Rough figures, taken from calculations and perturbed at random.

Within approximate r2SCAN (VASP, relaxed), the E_seg (bulk → site) for antimony replacing silicon at site 7, surrounded by 4 Ti, 2 Ge and 2 Si, in an amorphous Ti0.33(Si,Ge)0.67 film contacting Si0.5Ge0.5 (sample 4) comes to -0.9 eV.
The entry for Pnma Ni2Ge(001) on P63mc ZnO(11-20) (remark: this method failed a lab check: work of separation) records the approximate r2SCAN+rVV10 ideal work of separation (W_sep) as 1.52 J/m².
The approximate r2SCAN result for the metastable (2-/3-) triple acceptor level above the valence band of Al on Si's site next to interstitial O in 4H-SiC (P63mc) is about 1.09 eV.
Method: approximate HSE06; property: (0/1-) acceptor level above the valence band; structure: Ge at a substitutional site next to Au at a substitutional site in diamond cubic elemental silicon; value: 0.85 eV.
